Estimates from a network trained on simulations for possibly hypothetical materials

When Ba2Ga2O5 (space group Pbca) is calculated with ML-DFT (r2SCAN), the formation energy is -2.56 eV/atom.

We ran ML-DFT (r2SCAN) on V6RhPt (space group I4mm) and found that its bulk modulus is 225 GPa.

When Rb4PH (space group Pmmm) is calculated with ML-hybrid DFT (HSE06), the predicted band gap is 1.23 eV.

When a neutral vacant Sn site in Li2SnTe2 (space group Pnma) (Sn-rich) is calculated with ML-r2SCAN+rVV10, the formation energy is 1.36 eV.

We ran an ML model of the study of adsorption in HSE06 (starting from r2SCAN's structures) on the Tm4RhIn3(001) surface (space group Pmm2) and found that its adsorption energy of CO by HSE06 is -1.67 eV.

When Ca3Ga2Ge4 (space group C2/m) is calculated with ML-DFT (r2SCAN), the formation energy is -0.55 eV/atom.

We ran ML-DFT (r2SCAN) on Sr3Y3N5 (space group Cm) and found that its electronic permittivity by r2SCAN is 6.74.

When amorphous Ti-Si-Nb-O (cation ratio Ti:Si:Nb = 45:32:23) is calculated with ML-DFT (r2SCAN) (remark: a learned potential made the glass), the static dielectric constant is 14.2.